Ag3TaSe4 (P-43m), antisite Ta on the Ag sublattice (TaAg)
functional: ML-r2SCAN+rVV10 with HSE06 band edges
remark: further charges may be stable
(0/-1) CTL above the VBM: 2.17 eV

Sc5TiS5N3 (R3m), Mn on Sc's site
functional: ML-r2SCAN+rVV10 with HSE06 band edges
remark: further charges may be stable
(0/-1) CTL above the VBM: 0.87 eV

Ba3Ca2SnSe2O11 (P-1), N-on-O substitution (NO)
functional: ML-HSE06
remark: further charges may be stable
(0/-1) CTL above the VBM: 1.75 eV

silica (SiO2) (I-42d), N-on-O substitution (NO)
functional: ML-HSE06
remark: further charges may be stable
(0/-1) CTL above the VBM: 3.94 eV

CdSnAsP (I212121), Sb on Sn's site
functional: ML-r2SCAN+rVV10 with HSE06 band edges
remark: further charges may be stable
(0/-1) CTL above the VBM: 1.05 eV

La3TaCo2O9 (P-3m1), N-on-O substitution (NO)
functional: ML-r2SCAN with HSE06 band edges
remark: further charges may be stable
(0/-1) CTL above the VBM: 1.17 eV

germanium (Ge) (Fd-3m), substitutional Al dopant (AlGe)
functional: ML-HSE06
remark: further charges may be stable
(0/-1) CTL above the VBM: 0.03 eV

iron ditelluride (FeTe2) (Pnnm), Sb-on-Te substitution (SbTe)
functional: ML-HSE06
remark: further charges may be stable
(0/-1) CTL above the VBM: 0.10 eV

Cu2CdSnSe2S2 (Fmm2), Li on Cd's site
functional: ML-HSE06
remark: further charges may be stable
(0/-1) CTL above the VBM: 0.04 eV

Ta2HgS6 (C2/m), N-on-S substitution (NS)
functional: ML-r2SCAN+rVV10 with HSE06 band edges
remark: further charges may be stable
(0/-1) CTL above the VBM: 0.05 eV

C16H16O5S (P-1), N-on-O substitution (NO)
functional: ML-r2SCAN+rVV10 with HSE06 band edges
remark: further charges may be stable
(0/-1) CTL above the VBM: 2.68 eV

Nb3SBr7 (P3m1), Se-on-Br substitution (SeBr)
functional: ML-r2SCAN+rVV10 with HSE06 band edges
remark: further charges may be stable
(0/-1) CTL above the VBM: 0.98 eV

BaSiN2 (Cmce), C-on-N substitution (CN)
functional: ML-HSE06
remark: further charges may be stable
(0/-1) CTL above the VBM: 1.42 eV

Ca2ScSbO6 (P21/c), Zn on Sc's site
functional: ML-r2SCAN with HSE06 band edges
remark: further charges may be stable
(0/-1) CTL above the VBM: 1.32 eV

silver sulfite (Ag2SO3) (P2_1/c), Sb-on-O substitution (SbO)
functional: ML-r2SCAN with HSE06 band edges
remark: further charges may be stable
(0/-1) CTL above the VBM: 1.76 eV

CdHfO3·H2O (Amm2), antisite H on the Hf sublattice (HHf)
functional: ML-DD-RSH-CAM
remark: further charges may be stable
(0/-1) CTL above the VBM: 2.29 eV

BaCo2O4 (Pnma), N-on-O substitution (NO)
functional: ML-HSE06
remark: further charges may be stable
(0/-1) CTL above the VBM: 1.85 eV

CaZnSiO4 (Pnma), Mn-on-Ca substitution (MnCa)
functional: ML-HSE06
remark: further charges may be stable
(0/-1) CTL above the VBM: 5.12 eV

Ba2ZrO4 (I4/mmm), Co-on-Zr substitution (CoZr)
functional: ML-r2SCAN with HSE06 band edges
remark: further charges may be stable
(0/-1) CTL above the VBM: 1.71 eV

cadmium telluride (CdTe) (F-43m), antisite Cd on the Te sublattice (CdTe)
functional: ML-r2SCAN with HSE06 band edges
remark: further charges may be stable
(0/-1) CTL above the VBM: 1.53 eV

magnesium metasilicate (MgSiO3) (C2/c), Li-on-Mg substitution (LiMg)
functional: ML-HSE06
remark: further charges may be stable
(0/-1) CTL above the VBM: 0.94 eV

Cs3Sc3PaSe8 (R-3m), Cs monovacancy (VCs)
functional: ML-HSE06
remark: further charges may be stable
(0/-1) CTL above the VBM: 0.41 eV

Y2Hf2O5Se2 (I4/mmm), Fe-on-Y substitution (FeY)
functional: ML-r2SCAN with HSE06 band edges
remark: further charges may be stable
(0/-1) CTL above the VBM: 0.93 eV

Ag2GeTe2S (Cmc2_1), antisite Ag on the Te sublattice (AgTe)
functional: ML-HSE06
remark: further charges may be stable
(0/-1) CTL above the VBM: 0.41 eV

Mg3SeO2 (Fdd2), antisite O on the Mg sublattice (OMg)
functional: ML-r2SCAN+rVV10 with HSE06 band edges
remark: further charges may be stable
(0/-1) CTL above the VBM: 1.99 eV

SbPO4 (P21/m), N on O's site
functional: ML-r2SCAN+rVV10 with HSE06 band edges
remark: further charges may be stable
(0/-1) CTL above the VBM: 1.45 eV

RbSc(SO4)2 (P-3m1), N-on-O substitution (NO)
functional: ML-HSE06
remark: further charges may be stable
(0/-1) CTL above the VBM: 2.77 eV

BP (F-43m), B vacancy
functional: ML-r2SCAN with HSE06 band edges
remark: further charges may be stable
(0/-1) CTL above the VBM: 0.97 eV

BaMg3TiN4 (Cm), Al on Ti's site
functional: ML-r2SCAN with HSE06 band edges
remark: further charges may be stable
(0/-1) CTL above the VBM: 0.53 eV

Ba2PF (Fd-3m), interstitial F
functional: ML-r2SCAN with HSE06 band edges
remark: further charges may be stable
(0/-1) CTL above the VBM: 0.49 eV

Ge2ON2 (Cmc2_1), Sb-on-Ge substitution (SbGe)
functional: ML-r2SCAN with HSE06 band edges
remark: further charges may be stable
(0/-1) CTL above the VBM: 3.27 eV